- Mg (0001) contact to hexagonal Si3N4 (0001): ML-r2SCAN+rVV10 with HSE06 band edges (remark: this method failed a lab check) p-type barrier height 2.2 eV
- ThTe (110) contact to AlGaN2 (010) [wurtzite (10-10)], coincidence cell 2: ML-r2SCAN+rVV10 with HSE06 band edges (remark: this method failed a lab check) p-type barrier height 2.8 eV
- HfC (100) contact to BaZrO3 (100), coincidence cell 4: ML-r2SCAN+rVV10 with HSE06 band edges (remark: this method failed a lab check) p-type barrier height 3.2 eV
- NbIr (101) contact to BaH2 (100): ML-r2SCAN+rVV10 with HSE06 band edges (remark: this method failed a lab check) p-type barrier height 2.6 eV
- V3B2 (100) contact to AlInP2 (100) [zincblende (110)]: ML-r2SCAN+rVV10 with HSE06 band edges (remark: this method failed a lab check) p-type barrier height 1.2 eV
- P42/mnm V8N(100) on Fm-3m NaCl(100), fit 2: ML-r2SCAN+rVV10 with HSE06 band edges (remark: this method failed a lab check) p-type barrier height 5.4 eV
- Hf3Te2 (001) contact to AgScSe2 (10-12): ML-r2SCAN+rVV10 with HSE06 band edges (remark: this method failed a lab check) p-type barrier height 0.7 eV
- AlB2-type YSi2 (10-10) contact to GaSe (0001) (P63/mmc), coincidence cell 2: ML-r2SCAN+rVV10 with HSE06 band edges (remark: this method failed a lab check) p-type barrier height 1.2 eV
- Nb5B6 (010) contact to KErTe2 (0001): ML-r2SCAN+rVV10 with HSE06 band edges (remark: this method failed a lab check; 4f levels left out) p-type barrier height 0.0 eV
- TiGa3 (112) contact to ZrMo2O8 (001): ML-r2SCAN+rVV10 with HSE06 band edges (remark: this method failed a lab check) p-type barrier height 3.9 eV
- TiSi (110) contact to As2Te3 (001): ML-r2SCAN+rVV10 with HSE06 band edges (remark: this method failed a lab check) p-type barrier height 0.4 eV
- W2C (101) contact to NaYS2 (0001), coincidence cell 2: ML-r2SCAN+rVV10 with HSE06 band edges (remark: this method failed a lab check) p-type barrier height 2.8 eV